Surrogate-model predictions for real and hypothetical materials

At the ML-PBEsol + spin-orbit coupling level, Pd3Y (space group Pmmn) shows a ρ(300 K) of 11.6 μΩ cm.
According to ML-r2SCAN, AgDy2Ge2 (space group P4/mbm) has a ρ(300 K) of 48 μΩ cm.